Predictions of a model fitted to DFT for materials that may not exist

[an ML model of a dielectric-dependent hybrid with spin–orbit coupling] NaSbO3/Sr0.5Pb0.5Zr0.5Sn0.5O3 on Sr0.5Pb0.5Sn0.5Ti0.5O3(001) (remark: this method failed a lab check): ΔE_v (NaSbO₃ relative to Sr₀.₅Pb₀.₅Zr₀.₅Sn₀.₅O₃) = -1.36 eV
[an ML model of a dielectric-dependent hybrid with spin–orbit coupling] β-(Al₀.₁₂₅Ga₀.₈₇₅)₂O₃/β-Al₁.₂₅In₀.₂₅Ga₀.₅O₃ interface grown on β-Bi₂O₃(010) (remark: this method failed a lab check): ΔE_v (β-Al₀.₂₅Ga₁.₇₅O₃ relative to β-Al₁.₂₅In₀.₂₅Ga₀.₅O₃) = 0.23 eV
[an ML model of a dielectric-dependent hybrid with spin–orbit coupling] β-(Al₀.₂₅Ga₀.₇₅)₂O₃/β-Al₁.₂₅In₀.₂₅Ga₀.₅O₃ interface grown on β-In₀.₂₅Ga₁.₇₅O₃(010) (remark: this method failed a lab check): ΔE_v (β-Al₀.₅Ga₁.₅O₃ relative to β-Al₁.₂₅In₀.₂₅Ga₀.₅O₃) = 0.23 eV
[an ML model of a dielectric-dependent hybrid with spin–orbit coupling] Y₀.₅Bi₀.₅ScO₃/PbSnO₃ interface grown on KTaO₃(001) (remark: this method failed a lab check): ΔE_v (Y₀.₅Bi₀.₅ScO₃ relative to PbSnO₃) = 0.36 eV
[an ML model of a dielectric-dependent hybrid with spin–orbit coupling] SrZrO₃/LaGa₀.₇₅Sc₀.₂₅O₃ interface grown on LaGa₀.₇₅Sc₀.₂₅O₃(001) (remark: this method failed a lab check): ΔE_v (SrZrO₃ relative to LaGa₀.₇₅Sc₀.₂₅O₃) = -0.38 eV
[an ML model of a dielectric-dependent hybrid with spin–orbit coupling] KTaO₃/NaSbO₃ interface grown on NdGaO₃(001) (remark: this method failed a lab check): ΔE_v (KTaO₃ relative to NaSbO₃) = 0.63 eV
[an ML model of a dielectric-dependent hybrid with spin–orbit coupling] K0.5Na0.5TaO3/BaZr0.75Ti0.25O3 on Ba0.5Pb0.5GeO3(001) (remark: this method failed a lab check): ΔE_v (K₀.₅Na₀.₅TaO₃ relative to BaZr₀.₇₅Ti₀.₂₅O₃) = -0.07 eV
[an ML model of a dielectric-dependent hybrid with spin–orbit coupling] BaZrO₃/KNbO₃ interface grown on PbZrO₃(001) (remark: this method failed a lab check): ΔE_v (BaZrO₃ relative to KNbO₃) = -0.60 eV
[an ML model of a dielectric-dependent hybrid with spin–orbit coupling] β-Al0.75Ga1.25O3/β-Al1.5Ga0.5O3 on β-AlGaO3(−201) (remark: this method failed a lab check): ΔE_v (β-Al₀.₇₅Ga₁.₂₅O₃ relative to β-Al₁.₅Ga₀.₅O₃) = 0.27 eV
[an ML model of a dielectric-dependent hybrid with spin–orbit coupling] Sr₀.₅Pb₀.₅ZrO₃/BiInO₃ interface grown on CaHfO₃(001) (remark: this method failed a lab check): ΔE_v (Sr₀.₅Pb₀.₅ZrO₃ relative to BiInO₃) = 0.12 eV
[an ML model of a dielectric-dependent hybrid with spin–orbit coupling] Ba₀.₅Pb₀.₅Zr₀.₅Sn₀.₅O₃/Ba₀.₅Ca₀.₅ZrO₃ interface grown on Ca₀.₅Pb₀.₅HfO₃(001) (remark: this method failed a lab check): ΔE_v (Ba₀.₅Pb₀.₅Zr₀.₅Sn₀.₅O₃ relative to Ba₀.₅Ca₀.₅ZrO₃) = 0.77 eV
[an ML model of a dielectric-dependent hybrid with spin–orbit coupling] β-Al0.75Ga1.25O3/β-Al1.5In0.5O3 on β-Ga2O3(−201) (remark: this method failed a lab check): ΔE_v (β-Al₀.₇₅Ga₁.₂₅O₃ relative to β-Al₁.₅In₀.₅O₃) = -0.06 eV